Q: What does an ML model of the study of adsorption in HSE06+D4 (starting from r2SCAN's structures) give for the (0001) surface of TcNi3 [P63/mmc]?
A: The NH₃ adsorption energy (HSE06+D4) is -1.2 eV.

Task: estimate the ML-r2SCAN+rVV10 result for a-SbSeS (atomic ratio Sb:Se:S = 70:17:13) (remark: a learned potential made the glass).
Answer: modulus of elasticity 27 GPa

Task: estimate the ML-r2SCAN+rVV10 with HSE06 band edges result for a Cu(111) coating on MgCO₃(10−14) (calcite structure).
Answer: Φ_Bn 2.8 eV

Task: estimate the ML-r2SCAN result for ScNb₂Zn₂ [P2₁/m].
Answer: plasma frequency 3.1 eV